Estimates, from a fitted model

# ML-estimated bulk modulus [GPa]; ML-estimated formation energy [eV/at.]; ML-estimated mean atomic volume [Å³]; ML-estimated thermal conductivity κ [W/(cm K)]
Nb₂Cu₂S₇, 43 -0.80 19.94 0.0207
Fe2PbSe3 (Pnma), 35 -0.41 22.6 0.0150
Ba₃FeP₆, 48 -0.94 24.7 0.0140
Y₀.₉₇Hf₀.₀₃Sb, 63 -1.28 29.1 0.095
PdBr₄, 15 -0.26 28.5 0.0169
ZrSi₀.₆₅₈Ge₀.₂₈₂, 140 -0.99 17.87 0.229
CaH₀.₇₅ClF₀.₂₅, 46 -2.20 17.11 0.0251
CaMn2, 59 0.02 19.79 0.0492